Calculated results with some random noise added

4H-SiC (#186), F atom occupying a C lattice site neighboring a Ga atom occupying a Si lattice site
functional: approximate hybrid DFT (HSE06)
binding energy of the complex (neutral defects, energy cost of separating the pair): 3.41 eV

m-HfO2, Ca atom occupying a Hf lattice site neighboring a Mg atom occupying a Hf lattice site
functional: approximate hybrid DFT (HSE06)
remark: the host may rearrange around Ca_Hf–Mg_Hf(0); the host may rearrange around Ca_Hf(0)
binding energy of the complex (neutral defects, energy cost of separating the pair): 0.97 eV

alpha-quartz SiO2 (P3221), Mg on Si's site next to Zr on Si's site
functional: approximate hybrid DFT (HSE06)
binding energy of the complex (Fermi level in the middle of the gap, energy cost of separating the pair): -0.04 eV

wurtzite GaN, As atom occupying a N lattice site neighboring a P atom occupying a N lattice site
functional: approximate hybrid DFT (HSE06)
binding energy of the complex (Fermi level at the conduction band minimum, energy cost of separating the pair): 0.21 eV

cubic In2O3, Hf atom occupying an In lattice site neighboring a missing O atom
functional: approximate hybrid DFT (HSE06)
binding energy of the complex (neutral defects, energy cost of separating the pair): -1.26 eV